Estimates, from a fitted model

Columns: ML-estimated electrical resistivity ρ [μΩ cm]; ML-estimated Debye temperature θ_D [K]
MnPtO2 10.3 362
Ca0.68Sr0.32Pd3P 50 233
Ni<sub>2</sub>YAsO 123 321
YbSiPt<sub>3</sub> 78 216
BiV 137 204
Os<sub>4</sub>CaAs<sub>12</sub> 732 350
Ni<sub>2</sub>GdB<sub>2</sub>O 66 448
NdGeSb<sub>2</sub> 72 238
Ag<sub>2</sub>Ga<sub>2</sub>Ho 23.5 257
Cd<sub>3</sub>Hf<sub>3</sub>Cu<sub>9</sub>Eu<sub>2</sub>As<sub>8</sub> 108 238
rhombohedral MoHgO<sub>2</sub> (R-3m, rhombohedral) 60 235
Ga<sub>6</sub>Eu 119 256
Zr4Pt2O 385 204
LuSi2Os3 (P6/mmm) 148 325
orthorhombic Cu<sub>5</sub>Ba<sub>3</sub>O (Pnma, orthorhombic) 61 168
rhombohedral AuIn<sub>2</sub>NdMg<sub>4</sub> (R-3m, rhombohedral) 30.0 249
W<sub>0.6</sub>Ru<sub>0.4</sub>C<sub>1.007</sub> 49.4 570
Ir4W 21.0 405
B<sub>2</sub>Pt<sub>3</sub>Zr 81 297
KSb2Ru2 85 200
Cr<sub>2</sub>C (dichromium carbide) 97 662
hexagonal RhB<sub>6</sub> (P6/mmm, hexagonal) 81 776
RuMn<sub>2</sub>C 109 442
GdNi0.6912Rh0.0288Bi1.91 (P4/nmm) 87 179